Estimated by a model fitted to DFT

When the complex formed by substitutional beryllium on the zirconium site and substitutional silicon on the oxygen site in monoclinic ZrO2 is calculated with ML-HSE06, the association energy for neutral defects (positive means attraction) is 6.4 eV.
When the complex formed by substitutional carbon on the oxygen site and substitutional lanthanum on the gallium site in monoclinic Ga2O3 is calculated with estimated HSE06, the association energy for (C_O-La_Ga)′′ formed from C_O′′ + La_Ga^{×} (positive means attraction) is -0.47 eV.
We ran surrogate HSE06 on the complex formed by substitutional silicon on the arsenic site and an interstitial potassium atom in GaAs and found that its association energy for Fermi level in the middle of the gap (positive means attraction) is 0.39 eV.
We ran estimated HSE06 on the complex formed by silver at a substitutional site and tin at a substitutional site in Si and found that its association energy for (Ag_Si-Sn_Si)′ formed from Ag_Si′ + Sn_Si^{×} (positive means attraction) is 0.31 eV.
When the complex formed by substitutional arsenic on the tungsten site and substitutional beryllium on the tungsten site in 2H-WSe2 is calculated with ML-predicted HSE06, the association energy for (As_W-Be_W)′ formed from As_W^{×} + Be_W′ (positive means attraction) is 0.59 eV.
We ran ML-HSE06 on the complex formed by an interstitial fluorine atom and an interstitial lithium atom in Ge and found that its association energy for neutral defects (positive means attraction) is 1.3 eV.
When the complex formed by an interstitial copper atom and an interstitial fluorine atom in 3C-SiC is calculated with ML-predicted HSE06, the association energy for Fermi level in the middle of the gap (positive means attraction) is 0.92 eV.
When Na on La's site next to P on La's site in hexagonal La2O3 (space group P-3m1) is calculated with estimated HSE06, the association energy for (Na_La-P_La)^{••} formed from Na_La^{×} + P_La^{••} (positive means attraction) is 0.71 eV.